Estimates, from a fitted model

Columns: ML-estimated energy gap [electron-volts]; ML-estimated shear modulus [GPa]
KYbTl3Ga3S8 = 2.2 17.2
CrInSeS₆ = 1.5 15.4
CdH1.94Ge0.06 = 3.0 13.9
SrPd(BrO₃)₄ = 2.2 13.1
K₂Ga₂P₂S₉ = 3.3 12.1
SiSe₁.₁₈Te₀.₈₂ = 1.8 7.9
Cs₁.₆Rb₀.₄WI₆ = 1.0 5.6
K₂LiLu₇Zn₃S₁₅ = 2.9 30.7
KCeZnS₃ = 2.6 17.3
Sm(AgS)₃ = 1.8 20.5
Na₃Al₆IO₁₀ = 5.3 33.3
Si6H6PdSeN2Cl2 = 2.4 11.3
CoCu₂GeSe₄ = 1.3 25.7
Ba4ZrAs4 = 0.9 20.1
Ru0.94Ir0.06O2 = 0.58 102
hexagonal La₃AgGeO₇ (P6₃) = 3.9 47.9
SrCaTa₂O₇ = 4.0 79
La₃W₀.₂₅Te₀.₇₅Br₃O₆ = 3.4 32.2
Y2CoGeO6 = 2.8 78
LiCu₃CrS₄ = 1.4 23.7
Ag₂SrSnS₄ = 1.6 15.8
Li₂CLa₄O₉ = 5.2 42.3
In₈S₆.₂Te₈.₈ = 1.2 14.6
AgAl₀.₉Ga₀.₁Te₂ = 2.1 16.9
KTmCdSe3 = 2.5 17.0
CrAl(BiO₃)₂ = 2.3 66
DyHSe = 2.1 61
RbCa₂BCl₂O₃ = 6.8 16.0
GeP₂ (germanium diphosphide) = 1.5 31.2
SrNb₃O₈ = 3.5 53
Sr₃Sn(SbSe₄)₂ = 0.9 18.4
La₂Sn₂S₇ = 1.5 31.3